These calculated values have been blurred a little, so none is exact.

If approximate PBE0 is used for a pair made of a N dopant on an O site and a S dopant on an O site (N_O–S_O) in baddeleyite-type HfO2 (remark: N_O–S_O(+7) has rearranged away from the named sites; N_O–S_O(+7) may not be converged; N_O–S_O(+5) may not be converged; a level of N_O–S_O may be missing), the resulting (7+/5+) charge transition level above the VBM is 1.77 eV.
The approximate DFT-r2SCAN functional places the valence band offset (Ge relative to Si) for the Ge/Si(110) heterojunction at 1.01 eV.
The entry for manganese substituted for aluminum or gallium at the interface between Al0.5Ga0.5As and the GaAs(001) substrate (2D concentration of 1.56×10¹⁴ atoms per cm²) records the approximate DFT-HSE06 ΔE_seg (GaAs bulk → interface) as about 0.0 eV.
For As_Si at the a-Ti0.33(Si,Ge)0.67/Si0.5Ge0.5 contact (sample 4, plane 1, site 3, neighbors: 2 Ti, 2 Ge, 2 Si), the ΔSBH for electrons at the approximate r2SCAN (VASP, relaxed, k points: 4) level of theory is about -0.18 eV.
Property: ΔE_seg (Si0.5Ge0.5 bulk → interface); system: Li as an interstitial at the interface of Si0.5Ge0.5 on Si(001) (0.84×10¹⁴ per cm²) (remark: the alloy is an ordered stand-in); approximate DFT-r2SCAN value: -0.06 eV.
The approximate r2SCAN (Ansatz, on VASP's structure, force limit: 0.01) functional places the ΔE_seg (bulk reference) for arsenic incorporated interstitially in an amorphous Ti0.50(Si,Ge)0.50 film contacting Si0.5Ge0.5 (site 1 of sample 14, with 1 titanium, 3 germanium and 4 silicon neighbors) at about 1.76 eV.
The table lists the approximate r2SCAN+rVV10 with HSE06 band edges conduction band offset (AlN relative to SrO2) for an AlN(10-10)/SrO2(001) heterostructure as 1.23 eV.
Approximate DFT-HSE06 puts the metastable (3+/2+) charge transition level below the CBM for a pair made of a Ca dopant on an Al site and a N dopant on an O site (Ca_Al–N_O) in α-Al2O3 (R-3c, no. 167) (remark: the host may rearrange around Ca_Al–N_O(+2)) at 7.98 eV.
